Crystal  Method  Remark  ΦBn [eV]
PtSn on an AlGaSb2(110) substrate  ML-r²SCAN with HSE06 band edges  this method failed a lab check  0.48
PdAs2 on 6H-SiC(000-1)  ML-r²SCAN with HSE06 band edges  this method failed a lab check  1.29
Pd3B on an AlSb(001) substrate  ML-r²SCAN with HSE06 band edges  this method failed a lab check  1.00
V4As3 on a Si(111) substrate, with Ga segregated at the interface  ML-r²SCAN with HSE06 band edges  this method failed a lab check  0.56
MoPt2Si3 on a Ga2AsP(001) substrate  ML-r²SCAN with HSE06 band edges  this method failed a lab check  1.20
YRh on an AlGaN2(000-1) substrate  ML-r²SCAN with HSE06 band edges  this method failed a lab check  1.94
TiPt8 on a CdTe(001) substrate  ML-r²SCAN with HSE06 band edges  this method failed a lab check  0.54
MoAl5 on a 3C-SiC(001) substrate  ML-r²SCAN with HSE06 band edges  this method failed a lab check  0.47